According to ML-RPBE, the (103) surface of Ba3Zn3AgPb3Au9 (space group P4/mmm) has an adsorption energy of H by RPBE of 0.13 eV.